Output of a DFT surrogate for known or invented materials (not simulated directly).

ML-r²SCAN+rVV10 with HSE06 band edges run on ZnSe2(110) covered by ZrMo2O8(001) finished: valence band lineup (film measured from the substrate) = -3.6 eV
an ML model of a dielectric-dependent hybrid + spin-orbit coupling run on junction between β-Ga2O3 and β-Al0.75In0.5Ga0.75O3, strained to β-Al0.75In0.25GaO3 (001) (remark: this method failed a lab check) finished: conduction band lineup (second layer measured from the first layer) = 0.1 eV
ML-r²SCAN+rVV10 run on SiO2–Al2O3–ZrO2 glass (88.4 mol% SiO2, 5.3 mol% Al2O3, 6.3 mol% ZrO2) (remark: a learned potential made the glass) finished: mass density = 2.4 g/cm^3
ML-r2SCAN run on Ga4GeP3 (P-43m) finished: estimated electronic band gap = 0.0 eV
ML-r2SCAN run on Ca3PdGa3Ge2 (P-62m) finished: Drude plasma frequency = 3.5 eV
ML-r2SCAN run on Y4Sn2Ge(110) surface (C2/m) finished: E_vac − E_F = 3.2 eV
ML-r²SCAN+rVV10 run on I4/mmm In(001) on P63/mmc Ru(10-11) (remark: this method failed a lab check) finished: W_sep = 3.2 J m-2
ML-r²SCAN+U run on Sc4Np2O9 (C2/c) finished: average electron effective mass = 3 m0
ML-HSE06 run on Si0.88Mg0.09Y0.03O1.01N0.59 glass (remark: a learned potential made the glass) finished: estimated band gap including tail states = 4.5 eV
ML-r²SCAN+rVV10 with HSE06 band edges run on Ta2Se–single-layer h-BN interface (remark: this method failed a lab check) finished: electron barrier height = 2.6 eV
ML-r²SCAN+rVV10 with HSE06 band edges run on P42/mnm TaO2(100) on R-3 CaMgC2O6(10-14) (remark: this method failed a lab check) finished: electron barrier height = 2.5 eV
ML-r²SCAN+rVV10 run on HfIr3(100) on top of Ru(0001) (remark: this method failed a lab check) finished: W_sep = 6.0 J m-2
ML-r²SCAN+rVV10 run on NaScSe2 (P1) (remark: without LO-TO splitting) finished: highest optical phonon frequency at Γ = 275 1/cm
ML-r2SCAN run on orthorhombic zinc tantalate(131) surface finished: ionization potential (IP) = 7.4 eV
ML-r2SCAN run on Ra2AsF8 (Imm2) finished: shear elastic modulus = 15 GPa
ML-r²SCAN+U run on K2MnBAsO6 (P21) finished: shear elastic modulus = 19 GPa